# Neural-network predictions for real and hypothetical materials (not first-principles results)

Compound	Space group	System	Method	Remark	Transition level above valence band (+1/0) [eV]
KAuC₂	P4/mmm	Hᵢ center	ML-DD-RSH-CAM	further charges may be stable	2.59
C8H12Br2O4	P21/c	F on O's site	ML-HSE	further charges may be stable	2.36
In2AlSb3	I-4m2	Ag on In's site	ML-HSE	further charges may be stable	0.01
chalcopyrite MgSnP₂	-	Al(Mg) center	ML-r2SCAN with HSE06 band edges	further charges may be stable	2.04